Neural-network predictions for possibly hypothetical materials (not first-principles results).

[ML-r2SCAN meta-GGA] (001) Ca₂BeZn₃P₄ surface (No. 11): ionization potential = 4.62 eV
[ML-r2SCAN meta-GGA] (110) AlAs surface (No. 121): ionization potential = 5.67 eV
[ML-r2SCAN+U] (100) MnTiGeO₅ surface (No. 2): ionization potential = 6.12 eV
[ML-r2SCAN+U] Ni3(AsO4)2 (Cmce), (130) surface: ionization potential = 7.10 eV
[ML-r2SCAN+U+rVV10] (110) CuZnAs₂O₇ surface (No. 2): ionization potential = 7.79 eV
[ML-r2SCAN meta-GGA] (101̄0) CaMg₂Al₆O₁₂ surface (No. 174): ionization potential = 6.00 eV
[ML-r2SCAN+rVV10] (110) Al₃Zn₄InAg₄Te₁₂ surface (No. 122): ionization potential = 5.44 eV
[ML-r2SCAN meta-GGA] (001) AcCdGaAsIO₁₀ surface (No. 14): ionization potential = 6.50 eV
[ML-r2SCAN meta-GGA] (100) Na₂SnO₃ surface (No. 15): ionization potential = 4.57 eV
[ML-r2SCAN+U] (101̄0) Mg₂Cr₂Ti₂O₉ surface (No. 165): ionization potential = 5.52 eV
[ML-r2SCAN meta-GGA] (101̄) LaRh₃O₆ surface (No. 12): ionization potential = 4.27 eV
[ML-r2SCAN meta-GGA] CsCaF3 (Pm-3m), (110) surface: ionization potential = 7.83 eV
[ML-r2SCAN+rVV10] (010) GaB₄Sb₅ surface (No. 5): ionization potential = 4.71 eV
[ML-r2SCAN meta-GGA] InAl2P3 (Cc), (110) surface: ionization potential = 5.84 eV
[ML-r2SCAN+rVV10] (100) AgGaSiSe₄ surface (No. 82): ionization potential = 6.04 eV
[ML-r2SCAN meta-GGA] BaSnF6 (R-3), (01-12) surface: ionization potential = 9.66 eV
[ML-r2SCAN meta-GGA] (011̄8) Sr₂AlNbO₆ surface (No. 166): ionization potential = 6.00 eV
[ML-r2SCAN meta-GGA] (21̄1̄3) RaLaGaTiO₆ surface (No. 146): ionization potential = 5.75 eV
[ML-r2SCAN meta-GGA] (111̄) C₂H₆KO₆P surface (No. 14): ionization potential = 6.26 eV
[ML-r2SCAN+rVV10] Ra3ThS7 (Imm2), (001) surface: ionization potential = 4.29 eV
[ML-r2SCAN+rVV10] (001) GeS₂ surface (No. 15): ionization potential = 6.52 eV
[ML-r2SCAN meta-GGA] (100) PbLu₂Se₄ surface (No. 62): ionization potential = 5.18 eV
[ML-r2SCAN meta-GGA] (101̄) YMnW₂O₈ surface (No. 3): ionization potential = 4.61 eV
[ML-r2SCAN meta-GGA] Ac2O2S (Pnnm), (010) surface: ionization potential = 4.97 eV
[ML-r2SCAN meta-GGA] (201̄) RbLa₅Te₈ surface (No. 12): ionization potential = 4.39 eV
[ML-r2SCAN+rVV10] CdGa2SiAs4 (I-42m), (102) surface: ionization potential = 5.27 eV
[ML-r2SCAN meta-GGA] (110) UGe₄Bi₂HSe₉ surface (No. 100): ionization potential = 4.76 eV
[ML-r2SCAN meta-GGA] (130) SrIn₄O₇ surface (No. 63): ionization potential = 5.12 eV
[ML-r2SCAN+rVV10] (101̄0) MnAlReO₇ surface (No. 147): ionization potential = 8.14 eV
[ML-r2SCAN meta-GGA] (101̄0) Ba₂SO₅ surface (No. 147): ionization potential = 4.46 eV
[ML-r2SCAN+rVV10] (100) C₁₃H₁₂O₃ surface (No. 204): ionization potential = 5.39 eV
[ML-r2SCAN+rVV10] (101̄) KTaOBr₄ surface (No. 5): ionization potential = 7.23 eV